1. a-HfO2/largely disordered Sc3Nb interface: ML-r2SCAN (remark: a learned potential made the glass; this method failed a lab check) effective work function 3.43 eV
2. a-HfO2/crystalline Mo3AlC4 interface: ML-r2SCAN (remark: a learned potential made the glass; this method failed a lab check) effective work function 4.03 eV
3. largely disordered CdSn on amorphous Al2O3 with 2 O/nm² between them: ML-r2SCAN (remark: a learned potential made the glass; this method failed a lab check) effective work function 4.64 eV
4. LuMn on amorphous HfO2: ML-r2SCAN (remark: a learned potential made the glass; this method failed a lab check) effective work function 3.33 eV
5. a-HfO2/Ir3Al interface, with 7 interfacial O atoms per nm²: ML-r2SCAN (remark: a learned potential made the glass; this method failed a lab check) effective work function 5.06 eV
6. Sn3Sc on amorphous Al2O3: ML-r2SCAN (remark: a learned potential made the glass; this method failed a lab check) effective work function 3.86 eV
7. a-Al2O3/crystalline NiNbN2 interface: ML-r2SCAN (remark: a learned potential made the glass; this method failed a lab check) effective work function 3.95 eV
8. a-HfO2/crystalline HfTaC2 interface, with 4.5 interfacial O atoms per nm²: ML-r2SCAN (remark: a learned potential made the glass; this method failed a lab check) effective work function 3.61 eV
9. AlRh on amorphous ZrO2: ML-r2SCAN (remark: a learned potential made the glass; this method failed a lab check) effective work function 4.07 eV
10. a-HfO2/crystalline Nb3IrN4 interface: ML-r2SCAN (remark: a learned potential made the glass; this method failed a lab check) effective work function 4.18 eV
11. a-Al2O3/crystalline Ru3Ti interface: ML-r2SCAN (remark: a learned potential made the glass; this method failed a lab check) effective work function 4.49 eV
12. a-SiO2/TaZr interface: ML-r2SCAN (remark: a learned potential made the glass; this method failed a lab check) effective work function 3.72 eV
13. Mn on amorphous HfO2 with 4.5 O/nm² between them: ML-r2SCAN (remark: a learned potential made the glass; this method failed a lab check) effective work function 4.41 eV
14. a-Al2O3/LaTi interface, with 4.5 interfacial O atoms per nm²: ML-r2SCAN (remark: a learned potential made the glass; this method failed a lab check) effective work function 3.14 eV
15. a-Al2O3/Pt3Mo interface: ML-r2SCAN (remark: a learned potential made the glass; this method failed a lab check) effective work function 5.03 eV
16. crystalline HfZrN2 on amorphous ZrO2: ML-r2SCAN (remark: a learned potential made the glass; this method failed a lab check) effective work function 3.63 eV
17. Sr3Fe on amorphous Al2O3: ML-r2SCAN (remark: a learned potential made the glass; this method failed a lab check) effective work function 3.28 eV
18. PdCd on amorphous HfO2: ML-r2SCAN (remark: a learned potential made the glass; this method failed a lab check) effective work function 4.12 eV
19. a-Al2O3/crystalline Hf3TaN4 interface: ML-r2SCAN (remark: a learned potential made the glass; this method failed a lab check) effective work function 4.93 eV
20. TaIr on amorphous HfO2 with 2 O/nm² between them: ML-r2SCAN (remark: a learned potential made the glass; this method failed a lab check) effective work function 4.20 eV
21. a-HfO2/Mg3Hf interface, with 4.5 interfacial O atoms per nm²: ML-r2SCAN (remark: a learned potential made the glass; this method failed a lab check) effective work function 3.36 eV
22. largely disordered Cu3Ba on amorphous HfSiO4 with 4.5 O/nm² between them: ML-r2SCAN (remark: a learned potential made the glass; this method failed a lab check) effective work function 3.87 eV
23. a-ZrO2/crystalline Ru3Al interface: ML-r2SCAN (remark: a learned potential made the glass; this method failed a lab check) effective work function 4.34 eV
24. a-HfO2/crystalline Mo3Pd interface: ML-r2SCAN (remark: a learned potential made the glass; this method failed a lab check) effective work function 4.10 eV